Surrogate-model predictions

Task: estimate the estimated r2SCAN+rVV10 result for R-3m Ti5Al2C3(0001) on Cmc21 WP2(010).
Answer: ideal work of separation (W_sep) 3.63 J/m²

Q: What does estimated r2SCAN+rVV10 give for Co(0001) bonded to rhenium diboride-type ReB2(10−10) (remark: this method has passed no lab check, and failed one on pairs that react)?
A: The separation work is 4.6 J/m².

Task: estimate the estimated r2SCAN+rVV10 result for a Nb(111) (Im-3m)/NiCl2(0001) (R-3m) stack (remark: this method failed a lab check: work of separation).
Answer: ideal work of separation (W_sep) 0.68 J/m²

Task: estimate the estimated r2SCAN+rVV10 result for a SiO2(110) (I-42d)/BaMg2P2(0001) (P-3m1) stack.
Answer: ideal work of separation (W_sep) 1.88 J/m²

Task: estimate the estimated r2SCAN+rVV10 result for a Zr9S2(001) (I41/amd)/MnGa(001) (P4/mmm) stack.
Answer: ideal work of separation (W_sep) 3.4 J/m²

Task: estimate the estimated r2SCAN+rVV10 result for a ZrMo2O8(001) (C2/c)/IrP3(110) (Im-3) stack.
Answer: ideal work of separation (W_sep) 1 J/m²

Task: estimate the estimated r2SCAN+rVV10 result for CuAu(101) bonded to matlockite-type BiOCl(001) (remark: this method failed a lab check: a work of adhesion's change between two substrates).
Answer: separation work 0.43 J/m²

Q: What does estimated r2SCAN+rVV10 give for a LaSn3(110) (Pm-3m)/YB4(001) (P4/mbm) stack?
A: The ideal work of separation (W_sep) is 2.52 J/m².